Values estimated by a neural network for known or invented materials:

ML-r²SCAN gives amorphous Si55Al37La8 oxide (remark: a learned potential made the glass) an estimated energy gap including band tails of 4.3 eV.
ML-HSE gives amorphous As38Sb15S47 (remark: a learned potential made the glass) an estimated band gap excluding tail states of 2.2 eV.
ML-r²SCAN predicts that a-Si–Al–O–N (22.8 at.% Si, 15.2 at.% Al, 49 at.% O and 13 at.% N) (remark: a learned potential made the glass) has an estimated energy gap including band tails of 3.8 eV.
ML-HSE predicts that amorphous As45Se55 (remark: a learned potential made the glass) has an estimated band gap excluding tail states of 2.2 eV.
ML-HSE gives a-GeSe (atomic ratio Ge:Se = 45:55) (remark: a learned potential made the glass) an estimated band gap excluding tail states of 2.0 eV.
ML-HSE gives a-GeSiSbTeSe (atomic ratio Ge:Si:Sb:Te:Se = 30:20:16:18:16) (remark: a learned potential made the glass) an estimated band gap excluding tail states of 1.5 eV.
ML-r2SCAN+D3 predicts that a-GeAsTeSeS (atomic ratio Ge:As:Te:Se:S = 24:12:36:11:17) (remark: a learned potential made the glass) has an estimated band gap excluding tail states of 1.2 eV.
ML-r²SCAN gives a-Al–Si–Ta–La–O (11.4 at.% Al, 9.7 at.% Si, 8.7 at.% Ta, 4.8 at.% La and 65.4 at.% O) (remark: a learned potential made the glass) an estimated energy gap including band tails of 4.0 eV.
ML-r2SCAN+D3 gives a-SiAsSe (atomic ratio Si:As:Se = 10:14:76) (remark: a learned potential made the glass) an estimated band gap excluding tail states of 1.8 eV.
ML-r²SCAN gives amorphous Ga66Ti22Sr12 oxynitride with 7% N (remark: a learned potential made the glass) an estimated energy gap including band tails of 3.1 eV.
ML-r²SCAN gives amorphous Sb70Al30 oxide (remark: a learned potential made the glass) an estimated energy gap including band tails of 2.6 eV.
ML-r2SCAN+D3 gives a-SiSbSe (atomic ratio Si:Sb:Se = 43:6:51) (remark: a learned potential made the glass) an estimated band gap excluding tail states of 1.9 eV.
ML-HSE predicts that a-ScSe (atomic ratio Sc:Se = 21:79) (remark: a learned potential made the glass) has an estimated band gap excluding tail states of 2.1 eV.
ML-HSE predicts that a-SiAsSb (atomic ratio Si:As:Sb = 86:7:7) (remark: a learned potential made the glass) has an estimated band gap excluding tail states of 1.9 eV.
ML-HSE predicts that a-TiGaGeSeS (atomic ratio Ti:Ga:Ge:Se:S = 36:26:25:5:8) (remark: a learned potential made the glass) has an estimated band gap excluding tail states of 2.6 eV.
ML-HSE gives a-Si–Al–Sr–O (14.2 at.% Si, 13.8 at.% Al, 11.4 at.% Sr and 60.6 at.% O) (remark: a learned potential made the glass) an estimated energy gap including band tails of 5.3 eV.